Surrogate-model predictions

AlAs, diffusion of interstitial La, q=+1 by ML-DFT-HSE06 -> migration barrier 1.57 eV
InGaZnO4 [P2/m], interstitial Cr atom paired with In-site P, chemically ordered alloy by estimated DFT-HSE06 (remark: shallow levels aren't counted) -> transition level below conduction band (+3/+2) 1.15 eV
monoclinic ZrO2, Zr-site Nb paired with Zr-site Nb by estimated DFT-HSE06 (remark: shallow levels aren't counted) -> transition level above valence band (0/-1) 4.4 eV
4H-SiC, diffusion of the S_Si-V_Si complex, q=0 by estimated DFT-HSE06 -> migration barrier 5.53 eV
HfO2 [Pca21], Sc on Hf's site next to Ta on Hf's site by ML-estimated DFT-HSE06 (remark: shallow levels aren't counted) -> transition level below conduction band (-2/-4) 0.67 eV
Si, Si self-interstitial paired with C at a substitutional site by estimated DFT-HSE06 (remark: shallow levels aren't counted) -> transition level above valence band (+2/0) 0.34 eV
ordered zinc-blende SiGe, diffusion of interstitial vanadium, q=+3 by estimated DFT-r2SCAN -> migration barrier 1.31 eV
InP, diffusion of interstitial Cu, q=+2 by estimated DFT-HSE06 -> migration barrier 0.73 eV
wurtzite GaN [P63mc], C on N's site next to Nb on Ga's site by estimated DFT-HSE06 (remark: shallow levels aren't counted) -> transition level above valence band (+1/0) 2.8 eV
beta-Si3N4 [P63/m], interstitial Na atom paired with Si-site P by ML-DFT-HSE06 -> binding energy (positive if they attract) (P_Si(-3) + Na_i(-1) → P_Si–Na_i(-4)) 1.11 eV
beta-Ga2O3 [C2/m], N on O's site next to interstitial Mn by ML-predicted DFT-HSE06 (remark: shallow levels aren't counted) -> transition level above valence band (+4/+2) 0.75 eV
2H-WS2 [P63/mmc], Ta on W's site next to Zn on W's site by ML-estimated DFT-HSE06 -> binding energy (positive if they attract) (Fermi level at the valence band's top) 0.34 eV
alpha-Al2O3, Al-site W paired with Al-site In by ML-DFT-HSE06 (remark: shallow levels aren't counted) -> transition level above valence band (+3/+2) 2.45 eV
rutile SnO2 [P42/mnm], B on Sn's site next to a vacancy of Sn by ML-estimated DFT-HSE06 (remark: shallow levels aren't counted) -> transition level above valence band (-2/-4) 2.62 eV
rutile GeO2 [P42/mnm], Ge-site B paired with Ge-site As by surrogate DFT-HSE06 (remark: shallow levels aren't counted) -> transition level above valence band (+1/0) 0.27 eV
MgO, interstitial vanadium atom paired with an interstitial C atom by ML-estimated DFT-HSE06 (remark: shallow levels aren't counted) -> transition level above valence band (0/-1) 5.11 eV